Estimates from a network trained on simulations for real and hypothetical materials:

Q: What does ML-HSE06 + spin-orbit coupling give for the interface of In0.4375Al0.5625As0.25Sb0.75 with Al0.875In0.125Sb, pseudomorphic on GaSb(001) (remark: this method failed a lab check)?
A: The conduction-band offset (In0.125Al0.875Sb minus In0.4375Al0.5625As0.25Sb0.75) is 0.25 eV.